{"compound": "Ge/Al₀.₂₅In₀.₇₅P heterostructure on a (001) InP₀.₈₇₅Sb₀.₁₂₅ substrate", "method": "ML-HSE06 + spin-orbit coupling", "remark": "this method failed a lab check", "valence band discontinuity ΔEv (positive if higher in Ge) [eV]": 1.1}
{"compound": "La₃NiInS₇", "space_group": "P6₃", "method": "ML-r2SCAN", "remark": "without LO-TO splitting", "top zone-centre optical mode [cm⁻¹]": 357}
{"compound": "Ag₃InB₂Se₆", "space_group": "I4̄", "system": "boron vacancy (VB)", "method": "ML-HSE06", "remark": "further charges may be stable", "(0/-) level relative to the valence band maximum [eV]": 0.5}
{"compound": "TiAlIr", "space_group": "Fmmm", "method": "ML-r2SCAN", "incompressibility [GPa]": 187}
{"compound": "BiCrF₇", "space_group": "P2₁/c", "method": "ML-r²SCAN+U", "hole effective mass mp* [m₀]": 7}
{"compound": "amorphous Mo46Ni47Co7", "method": "ML-r2SCAN", "remark": "a learned potential made the glass", "ρ [g cm⁻³]": 9.7}
{"compound": "CuH₄₂C₂₁Br₂N₂O₁₁", "space_group": "P1̄", "system": "bromine self-interstitial (Brᵢ), growth conditions giving the lowest defect formation energy", "method": "ML-r²SCAN with HSE06 band edges", "remark": "further charges may be stable", "defect formation energy E^f for a mid-gap Fermi level [eV]": 2.4}
{"compound": "Na₀.₅K₀.₅SbO₃/PbTiO₃ heterostructure on a (001) Ba₀.₅Sr₀.₅TiO₃ substrate", "method": "an ML model of a dielectric-dependent hybrid + spin-orbit coupling", "remark": "this method failed a lab check", "valence band discontinuity ΔEv (positive if higher in K₀.₅Na₀.₅SbO₃) [eV]": -1.7}
{"compound": "Mg₃CoFe₄Mo₄O₁₆", "space_group": "Cm", "method": "ML-r²SCAN+U", "incompressibility [GPa]": 172}
{"compound": "a-GeSiSbSe (atomic ratio Ge:Si:Sb:Se = 18:31:6:45)", "method": "ML-r²SCAN+D3", "remark": "a learned potential made the glass", "estimated gap without tail states [eV]": 1.6}
{"compound": "ordered W₅Ge₀.₅Si₂.₅", "space_group": "I422", "system": "W and Si on each other's sites, charge: 0", "method": "ML-r2SCAN", "energy required to interchange two atoms on nearby lattice sites [eV]": 1.9}
{"compound": "scandium monosilicate", "space_group": "P1", "system": "(100)-oriented surface, from the bulk band edges", "method": "ML-r2SCAN", "IP [eV]": 6.9}
{"compound": "BeZn2P2", "space_group": "P1", "system": "Be on Zn's site, in the growth that favours it most", "method": "ML-r²SCAN+rVV10 with HSE06 band edges", "remark": "further charges may be stable", "defect formation energy E^f for a mid-gap Fermi level [eV]": 0.1}
{"compound": "Zr(0001) on PdCoO2(01−12) (delafossite structure)", "method": "ML-r²SCAN+rVV10", "remark": "this method failed a lab check", "ideal work of separation (W_sep) [J m-2]": 4.8}
{"compound": "Sb solute in Au at 700 K", "method": "ML-r2SCAN", "grain-boundary segregation free energy ΔG_seg [eV]": -0.3}
{"compound": "film of crystalline Mo₃Ni on ZrO₂, interfacial oxygen 4.5 nm⁻²", "method": "ML-r2SCAN", "remark": "a learned potential made the glass", "work of separation with slabs frozen at the interface geometry [J m-2]": 2.9}
{"compound": "TiVHf₂", "space_group": "Immm", "system": "(100)-oriented surface", "method": "ML-r2SCAN", "surface energy σ [J m-2]": 2.0}
{"compound": "Zn3BeTe4", "space_group": "I-42m", "system": "Li on Zn's site", "method": "ML-r²SCAN+rVV10 with HSE06 band edges", "remark": "further charges may be stable", "(0/-) level relative to the valence band maximum [eV]": 0.1}
{"compound": "Tl2TeSe2S", "space_group": "P21/m", "method": "ML-r²SCAN+rVV10", "remark": "without LO-TO splitting", "top zone-centre optical mode [cm⁻¹]": 319}
{"compound": "Ca₂Ni₂La", "space_group": "Immm", "method": "ML-r2SCAN", "ωp [eV]": 3.2}
{"compound": "Cd(0001) deposited on SiO₂(110) (rutile structure)", "method": "ML-r²SCAN+rVV10 with HSE06 band edges", "Schottky barrier height for electrons [eV]": 2.5}
{"compound": "CaGeIr₉O₁₈", "space_group": "Cmcm", "method": "ML-r2SCAN", "mean linear CTE at 300 K [10⁻⁶/K]": 5}
{"compound": "Y2NiSn", "space_group": "Amm2", "system": "neutral Y vacancy, Y-rich", "method": "ML-r2SCAN", "formation energy [eV]": 3.0}
{"compound": "PtSb on InP(110)", "method": "ML-r²SCAN with HSE06 band edges", "remark": "this method failed a lab check", "Schottky barrier height for electrons [eV]": 0.4}
{"compound": "NaC₇Bi₃", "space_group": "Pmma", "system": "(001)-oriented surface", "method": "ML-r²SCAN+rVV10", "surface energy σ [J m-2]": 0.2}
{"compound": "NiCr2O4", "space_group": "Ima2", "method": "ML-r²SCAN+U and HSE06", "high-frequency dielectric constant": 4.7}
{"compound": "Mn₂Ru₅", "space_group": "C2/c", "method": "ML-r2SCAN", "room-temperature resistivity [μΩ-cm]": 59}
{"compound": "film of Pb₃V on Al₂O₃", "method": "ML-r2SCAN", "remark": "a learned potential made the glass; this method failed a lab check", "metal gate effective work function [eV]": 4.1}
{"compound": "VTe₂/monolayer ZrSe₂ junction", "method": "ML-r²SCAN+rVV10", "unrelaxed interfacial cleavage energy [J m-2]": 0.3}
{"compound": "NaCuCrTe3", "space_group": "P21/m", "method": "ML-HSE06", "estimated bandgap [eV]": 0.0}
{"compound": "ScTeCl", "space_group": "Pmmn", "method": "ML-r2SCAN", "incompressibility [GPa]": 20}
{"compound": "amorphous S33La27Mg24Ta16 oxide", "method": "ML-r2SCAN", "remark": "a learned potential made the glass", "ΔE_form [eV atom⁻¹]": -3.0}